A fitted model's guesses for materials that may not exist:

YSm4S4 (C2/m) by ML-DFT (r2SCAN) -> ratio of bulk modulus to shear modulus 1.8